## W2SSe3 (P3m1)
ML-r²SCAN+rVV10 and r²SCAN results
highest piezoelectric d constant for shear deformation: 1.4 pC/N